{"compound": "film of Pb(111) on Al-terminated V2AlC(0001)", "method": "ML-r²SCAN+rVV10", "remark": "this method failed a lab check", "work of interfacial separation per unit area [J m⁻²]": 1.34}